Surrogate-model predictions

## LaAlO3 in R-3c, Si migration by the interstitial mechanism, rhombohedral, charge 0
estimated HSE06 results
migration barrier: 1.35 eV

## α-SnO in P4/nmm, interstitial Li next to interstitial vanadium (V, which isn't a vacancy)
ML-predicted HSE06 results
remark: shallow levels aren't counted
transition level below conduction band (+4/+3): 0.41 eV

## β-gallium(III) oxide, K–Mo defect pair (K_{Ga}–Mo_{Ga})
ML-predicted HSE06 results
remark: shallow levels aren't counted
transition level above valence band (+2/+1): 0.64 eV

## monoclinic zirconium dioxide, Co diffusing interstitially, neutral
ML-HSE06 results
migration barrier: 2.03 eV

## rock-salt magnesia, Ti–C defect pair (Ti_{Mg}–C_{i})
estimated HSE06 results
binding energy (positive if they attract) (Fermi level at the conduction band's bottom): 1.26 eV

## zinc-blende boron arsenide, Si diffusing interstitially, +4 charge state
ML-predicted r2SCAN results
migration barrier: 2.28 eV

## 3C-silicon carbide, Pd–Cl defect pair (Pd_{Si}–Cl_{i})
ML-HSE06 results
binding energy (positive if they attract) (Fermi level at the valence band's top): 0.68 eV

## Au in Fm-3m, F migration by the interstitial mechanism, fcc
ML-predicted r2SCAN results
migration barrier: 0.3 eV

## Al2O3 in R-3c, Mg migration by the interstitial mechanism, corundum, charge 0
ML-HSE06 results
migration barrier: 1.94 eV

## cubic diamond (carbon), Co–Cu defect pair (Co_{i}–Cu_{i})
ML-estimated HSE06 results
binding energy (positive if they attract) (Co_i(0) + Cu_i(-1) → Co_i–Cu_i(-1)): 1.76 eV

## hexagonal boron nitride, K diffusing interstitially, +1 charge state
surrogate r2SCAN results
migration barrier: 0.27 eV

## β-silicon nitride, H–Na defect pair (H_{i}–Na_{i})
ML-estimated HSE06 results
remark: shallow levels aren't counted
transition level above valence band (0/-2): 5.47 eV

## quartz (silicon dioxide) in No. 154, As–N defect pair (As_{Si}–N_{i})
surrogate HSE06 results
binding energy (positive if they attract) (between neutral defects): 3.07 eV

## HfO2 in Pca21, interstitial Mn next to interstitial O
estimated HSE06 results
binding energy (positive if they attract) (Mn_i(-2) + O_i(-2) → Mn_i–O_i(-4)): 0.04 eV

## diamond-cubic germanium, S–Fe defect pair (S_{Ge}–Fe_{i})
ML-estimated HSE06 results
remark: shallow levels aren't counted
transition level above valence band (+1/0): 0.51 eV

## anatase (titania), Hf–Mn defect pair (Hf_{Ti}–Mn_{i})
ML-HSE06 results
remark: shallow levels aren't counted
transition level above valence band (+3/+2): 1.95 eV